Estimates for ideal, clean interfaces

{"compound": "BaNbO3(100)/cubic CdS(110)", "method": "ML-estimated r²SCAN+rVV10", "remark": "this method failed a lab check: work of separation", "ideal work of separation [J m⁻²]": 1}